Estimated by a model fitted to DFT

crystal; method; remark; result
SrSn(001) [Cmcm]/AlGaN2(010) [Pmc21] [wurtzite (10-10)] junction; surrogate r2SCAN+rVV10; this method failed a lab check: work of separation; ideal work of separation (W_sep) 1.33 J m-2
La(001)/V-ended V2AlC(0001) (211 MAX structure); surrogate r2SCAN+rVV10; this method has passed no lab check, and failed one on pairs that react; separation work 2.83 J m-2